Predictions of a model fitted to DFT (not simulated directly):

[ML-r2SCAN+rVV10] NbOF₃ (Cmcm, No. 63), 300 K: kL (no isotope scattering) = 5 W/(m·K)